ML-r²SCAN gives Mg₃NpAs₃ (space group R3̄, #148) a spacing between the uppermost valence band and the next one of like spin of 0.011 eV.
ML-r2SCAN+U gives H₂MnO₃ (space group C2/m, #12) a spacing between the uppermost valence band and the next one of like spin of 0.090 eV.
ML-r2SCAN+U predicts that MnZrAs2O8 (space group Cmmm) has a spacing between the uppermost valence band and the next one of like spin of 0.388 eV.
ML-r2SCAN+U predicts that RbFePF6 (space group P63/mmc) has a spacing between the uppermost valence band and the next one of like spin of 0.006 eV.